Machine-learning estimates, not calculations

crystal, symmetry, case, method, remark, result
c-Si, -, nearest-neighbour configuration of Zn on the Si sublattice and the N interstitial, ML-HSE06, shallow levels aren't counted, transition level above valence band (+1/0) 0.28 eV
rhombohedral LaAlO3, R-3c, Ga-on-O substitution adjacent to Mo at a site normally held by La, ML-estimated HSE06, -, binding energy with pair and constituents neutral 2.11 eV
wurtzite ZnO, -, interstitial Zn atom adjacent to an interstitial Zn atom, ML-HSE06, shallow levels aren't counted, transition level above valence band (+4/+2) 1.99 eV
wurtzite AlN, P63mc, C_N-Cr_i complex, ML-HSE06, shallow levels aren't counted, ε(0/-1) − E_V 4.72 eV
Al2O3, -, "C_int carrying total charge 0, θ-phase", ML-predicted r2SCAN, -, migration enthalpy 1.36 eV
bulk 2H-MoS2, -, one Ni atom in an interstitial position as a nearest neighbour of Zn on the Mo sublattice, surrogate HSE06, shallow levels aren't counted, transition level above valence band (0/-1) 0.38 eV
monoclinic HfO2, -, 1NN complex of the O_i defect with one Be atom in an interstitial position, surrogate HSE06, -, binding energy (positive if they attract) (Be_i(+2) + O_i(-2) → Be_i–O_i(0)) 1.69 eV
monoclinic ZrO2, -, one Ga atom in place of a host Zr atom as a nearest neighbour of the Co interstitial, estimated HSE06, -, binding energy for all-neutral constituents 3.99 eV
C, Fd-3m, interstitial Co beside substitutional As on the C sublattice, ML-estimated HSE06, shallow levels aren't counted, 0/-1 level below the conduction band minimum 0.07 eV
ZrSiO4, -, "Br_i with charge -1, zircon-type", surrogate r2SCAN, -, diffusion barrier 0.15 eV
InGaZnO4, P2/m, "1NN complex of a single As atom replacing Ga with Si substituting for O, an ordered alloy", ML-HSE06, shallow levels aren't counted, location of ε(+4/+2) above the valence band edge 1.12 eV
cuprite (Cu2O), -, Si in place of one O atom paired with a H atom at an interstitial site, ML-estimated HSE06, -, binding energy (positive if they attract) (Si_O(0) + H_i(-1) → Si_O–H_i(-1)) 0.31 eV